Compound & Method & Remark & Result \\
\hline
Ca₀.₅Pb₀.₅Zr₀.₅Hf₀.₅O₃/PbHf₀.₇₅Ti₀.₂₅O₃ heterojunction grown on PrScO₃(001) & an ML model of a dielectric-dependent hybrid+SOC & this method failed a lab check & CBO (PbHf₀.₇₅Ti₀.₂₅O₃ − Ca₀.₅Pb₀.₅Zr₀.₅Hf₀.₅O₃) -1.46 eV \\
CaHfO₃/Ba₀.₅Pb₀.₅SnO₃ heterojunction grown on SrTiO₃(001) & an ML model of a dielectric-dependent hybrid+SOC & this method failed a lab check & CBO (Ba₀.₅Pb₀.₅SnO₃ − CaHfO₃) -3.07 eV \\
Sr₀.₅Pb₀.₅ZrO₃/CaHfO₃ heterojunction grown on LaSc₀.₅In₀.₅O₃(001) & an ML model of a dielectric-dependent hybrid+SOC & this method failed a lab check & CBO (CaHfO₃ − Sr₀.₅Pb₀.₅ZrO₃) 1.14 eV \\
BiLuO₃/Sr₀.₅Pb₀.₅ZrO₃ heterojunction grown on SrTiO₃(001) & an ML model of a dielectric-dependent hybrid+SOC & this method failed a lab check & CBO (Sr₀.₅Pb₀.₅ZrO₃ − BiLuO₃) 0.32 eV \\
NaTaO₃/NaSb₀.₇₅Nb₀.₂₅O₃ heterojunction grown on PrScO₃(001) & an ML model of a dielectric-dependent hybrid+SOC & this method failed a lab check & CBO (NaSb₀.₇₅Nb₀.₂₅O₃ − NaTaO₃) -0.87 eV \\
β-(Al₀.₃₇₅Ga₀.₆₂₅)₂O₃/β-(Al₀.₆₂₅Ga₀.₃₇₅)₂O₃ heterojunction grown on β-Ga₂O₃(2̄01) & an ML model of a dielectric-dependent hybrid+SOC & this method failed a lab check & CBO (β-Al₁.₂₅Ga₀.₇₅O₃ − β-Al₀.₇₅Ga₁.₂₅O₃) 0.45 eV \\
La₀.₅Y₀.₅InO₃/Ba₀.₅Pb₀.₅TiO₃ heterojunction grown on LaInO₃(001) & an ML model of a dielectric-dependent hybrid+SOC & this method failed a lab check & CBO (Ba₀.₅Pb₀.₅TiO₃ − La₀.₅Y₀.₅InO₃) -1.47 eV \\
LaYO3/SrHf0.25Ti0.75O3 on Ba0.5Pb0.5Zr0.5Ge0.5O3(001) & an ML model of a dielectric-dependent hybrid+SOC & this method failed a lab check & CBO (SrHf₀.₂₅Ti₀.₇₅O₃ − LaYO₃) -3.13 eV \\
LaGaO₃/Na₀.₅Ag₀.₅SbO₃ heterojunction grown on NaSbO₃(001) & an ML model of a dielectric-dependent hybrid+SOC & this method failed a lab check & CBO (Na₀.₅Ag₀.₅SbO₃ − LaGaO₃) -3.49 eV \\
KTaO3/SrZr0.5Sn0.5O3 on Sr0.5Ca0.5ZrO3(001) & an ML model of a dielectric-dependent hybrid+SOC & this method failed a lab check & CBO (SrZr₀.₅Sn₀.₅O₃ − KTaO₃) 2.55 eV \\
β-Al₀.₂₅In₀.₂₅Ga₁.₅O₃/β-(Al₀.₆₂₅Ga₀.₃₇₅)₂O₃ heterojunction grown on β-Al₁.₅Ga₀.₅O₃(2̄01) & an ML model of a dielectric-dependent hybrid+SOC & this method failed a lab check & CBO (β-Al₁.₂₅Ga₀.₇₅O₃ − β-Al₀.₂₅In₀.₂₅Ga₁.₅O₃) 1.11 eV \\
β-Al₁.₅In₀.₂₅Ga₀.₂₅O₃/β-(Al₀.₆₂₅Ga₀.₃₇₅)₂O₃ heterojunction grown on β-Al₁.₅Ga₀.₅O₃(010) & an ML model of a dielectric-dependent hybrid+SOC & this method failed a lab check & CBO (β-Al₁.₂₅Ga₀.₇₅O₃ − β-Al₁.₅In₀.₂₅Ga₀.₂₅O₃) 0.44 eV \\